Sr2Ni6GeC (space group R-3m, no. 166) by ML-r²SCAN -> permittivity at 633 nm (ε2) 14.3
La7P3 (space group P63mc, no. 186) by ML-r²SCAN -> elastic constant (C11) 82 GPa